formula	space group	system	functional	remark	result
interface between HfSi and InP(001)	-	-	ML-DFT (r2SCAN)	-	interface energy 0.6 J m-2
2L-Sb2Se2Te	-	-	ML-r2SCAN+rVV10	this method failed a lab check	energy per unit area required to separate the layers 0.31 J m-2
ScGaTe3	Cmc21, #36	(1 1 0) surface	an ML model of the study of adsorption in HSE06+D4 (starting from r2SCAN+rVV10's structures)	-	energy of adsorption of CO from the D4-corrected HSE06 hybrid functional -0.5 eV
amorphous Al0.5Ca0.5O0.76N0.33 on monolayer MoS2	-	-	ML-r2SCAN with hybrid band edges	a learned potential made the glass; this method failed a lab check	conduction-edge offset (Al0.5Ca0.5O0.76N0.33 relative to MoS2) 2.5 eV
a-SiO2/a-HfO2 interface with Lu–Ti oxide interlayer (cation ratio 75:25)	-	-	ML-DFT (r2SCAN)	a learned potential made the glass; this method failed a lab check; the HfO2 is largely crystalline	gate threshold voltage shift -0.15 V
InAs/Al0.6875Ga0.3125Sb on GaAs(001)	-	-	ML-HSE06 + spin-orbit coupling	this method failed a lab check	conduction band step from InAs to Al0.6875Ga0.3125Sb 0.6 eV
Sc3SbO3	C2/m, #12	-	ML-DFT (r2SCAN)	-	optical dielectric constant 10
PdS2	Pbca	interstitial H, in the growth that favours it most	ML-r2SCAN+rVV10 with HSE06 band edges	further charges may be stable	defect formation energy with E_F halfway between the VBM and CBM 1.5 eV
ordered In0.6Al0.4N	P21, #4	-	ML-DFT (r2SCAN)	-	hole mass 1.6 m_e
Li(110)/cubic ZnS(100) interface	-	-	ML-r2SCAN+rVV10 with HSE06 band edges	this method failed a lab check	n-SBH 1.0 eV
Ba3Mn3Al3As5	Cm, #8	(1 3 -3) surface, from the bulk band edges	ML-DFT (r2SCAN)	-	ionization potential (IP) 3.5 eV
amorphous As51Al49 oxide	-	-	ML-DFT (r2SCAN)	a learned potential made the glass	form. energy -2.5 eV atom⁻¹
TaTiNbB glass (atomic ratio Ta:Ti:Nb:B = 39:33:6:22)	-	-	ML-DFT (r2SCAN)	a learned potential made the glass	density 10.2 g/cm3
BaNaSF	Pccm, #49	-	ML-GW (G0W0@r2SCAN)	-	predicted energy band gap 5.1 eV
CuAl2(211)/MgBr2(0001) interface	-	-	ML-r2SCAN+rVV10 with HSE06 band edges	this method failed a lab check	n-SBH 1.6 eV
Zn3Al14O24	P-3m1, #164	(10-10) surface	ML-DFT (r2SCAN)	-	ionization potential (IP) 6.7 eV